Estimated by a model fitted to DFT

Formula  Symmetry  Case  Method  Remark  Result
CaF2  Fm-3m  Mo hopping via vacancies, fluorite-type, on Ca's site, paired with a vacancy of Ca, charge -1  estimated r2SCAN  -  migration barrier 2.66 eV
baddeleyite-type HfO2  -  complex of one K atom in an interstitial position and Lu on the Hf sublattice at nearest-neighbour separation  surrogate HSE06  -  association energy for Lu_Hf(0) + K_i(+1) → Lu_Hf–K_i(+1) 0.18 eV
anatase TiO2  -  As_O-In_Ti pair  estimated HSE06  -  fixed-charge binding energy (q = 0) 0.41 eV
α-SnO  P4/nmm  1NN complex of one C atom in place of a host O atom with Ga on the Sn sublattice  ML-predicted HSE06  shallow levels aren't counted  thermodynamic +3/-1 level above the valence band 0.6 eV
hafnon (HfSiO4)  -  nearest-neighbor pair of substitutional niobium on the silicon sublattice and substitutional boron on the silicon sublattice  surrogate HSE06  shallow levels aren't counted  location of ε(0/-1) above the valence band edge 4.96 eV
bixbyite In2O3  Ia-3  substitutional Al on the In site paired with the Ag-on-In substitution at nearest-neighbour distance  ML-predicted HSE06  shallow levels aren't counted  transition level above valence band (0/-1) 1.22 eV
wurtzite GaN  -  complex of K at an interstitial site and the H interstitial at nearest-neighbour separation  ML-HSE06  -  pair binding energy at total charge 0 0.93 eV
bixbyite Sc2O3  -  1NN complex of the O monovacancy with substitutional Br on the O site  estimated HSE06  shallow levels aren't counted  thermodynamic +3/+2 level above the valence band 3.42 eV
GaP  -  interstitial S in charge state +2, zinc-blende  surrogate r2SCAN  -  migration enthalpy 1.12 eV
ZB GaAs  -  Hf_Ga-Na_Ga pair  ML-HSE06  -  stabilization energy of the pair in Hf_Ga(+1) + Na_Ga(-2) → Hf_Ga–Na_Ga(-1) 0.62 eV
monoclinic ZrO2  -  Ag on interstitial sites [0]  estimated r2SCAN  -  long-range migration barrier 1.96 eV
wurtzite ZnO  -  Ni_Zn-Co_i complex  ML-HSE06  shallow levels aren't counted  +3/+2 level, VBM-referenced 0.08 eV
wurtzite AlN  P63mc  substitutional S on the N site and the Sn_Al substitutional defect side by side  surrogate HSE06  shallow levels aren't counted  (+2/0) level measured from the valence band maximum 3.56 eV
cuprite Cu2O  -  nearest-neighbor pair of a Cr_i interstitial and Sc replacing a Cu atom  ML-HSE06  -  binding energy, neutral complex from neutral partners 0.5 eV
HfZrO4  Pc  Ge_Hf-Na_Zr pair, an ordered alloy  ML-estimated HSE06  -  neutral binding energy 0.89 eV
4H-SiC  -  S_Si substitution paired with antimony replacing a carbon atom  surrogate HSE06  shallow levels aren't counted  distance of the +3/+2 level below the conduction band 2.1 eV
α-Al2O3  -  O interstitial next to a single Sn atom replacing Al  surrogate HSE06  -  binding energy (positive if they attract) (Fermi level at the conduction band's bottom) 0.12 eV
Y2O3  -  interstitial Si atom in charge state +2, bixbyite  ML-predicted HSE06  -  energy barrier for diffusion (excluding formation) 1.79 eV
germanium  -  Li on the Ge sublattice as a nearest neighbour of Al substituting for Ge  ML-HSE06  shallow levels aren't counted  transition level above valence band (0/-1) 0.05 eV
β-Ga2O3  -  S on the O sublattice with Mo occupying one Ga site as its nearest neighbour  surrogate HSE06  -  charge-conserving binding energy for Mo_Ga(+3) + S_O(+2) → Mo_Ga–S_O(+5) -1.44 eV
ZrSiO4  I41/amd  nearest-neighbour pair of a single Cl atom replacing O and the Zr vacancy  ML-predicted HSE06  shallow levels aren't counted  +2/+1 level relative to the VBM 0.76 eV
zinc-blende SiGe  F-43m  complex of a single Ag atom replacing Ge and an interstitial H atom at nearest-neighbour separation, an ordered alloy  ML-HSE06  shallow levels aren't counted  energy of the -1/-2 transition above the valence band top 0.92 eV
β-Si3N4  -  O atom occupying a N site next to a Sr_Si substitution  ML-predicted HSE06  shallow levels aren't counted  position of the +2/+1 level above the VBM 0.02 eV
cubic diamond (C)  -  Sb substituting for C paired with O at a site normally held by C at nearest-neighbour distance  surrogate HSE06  -  defect-pair binding energy for O_C(-2) + Sb_C(+1) → O_C–Sb_C(-1) 6.21 eV